ML estimates for real and hypothetical materials (not calculations):

orthorhombic MgPd3Sr3 [#63] / ML-DFT (r2SCAN) / incompressibility: 45.8 GPa